Estimates, from a fitted model

For each compound: ML-estimated thermal conductivity [W m⁻¹ K⁻¹]; ML-estimated volume per atom [Å³ per atom]; ML-estimated shear modulus [gigapascals]; ML-estimated bulk modulus K [GPa]
Se3TeZn, 0.86 26.2 17 29.5
CsLuMo2O8, 2.17 18.19 17 33.6
Lu2Se4Sr, 1.75 26.5 29 60
LiMgSn (space group F-43m), 28.7 22.6 23 38.1
FeMgS6Si2 (space group C2/c, monoclinic), 1.99 19.53 26 49.6
Dy3Fe5Se12, 1.92 22.0 23 45.4
Ag3S3Sc (space group R-3, rhombohedral), 0.499 19.68 19 63
GaOSb, 9.2 20.2 25 44.6
KAg2I3, 0.187 36.0 5.6 13.1
Ag5DyO4, 1.28 15.55 22 92
CaPtN3, 10.3 13.63 43 93
InRbTe2, 0.94 36.9 11 17.4
Cd0.76Mg0.24Te, 2.21 33.3 13 39.9
Li0.12Ag0.88InSe2, 0.75 26.3 14 43.7
HoS2, 2.59 19.56 49 92
LaOPSe2, 1.67 23.1 21 44.8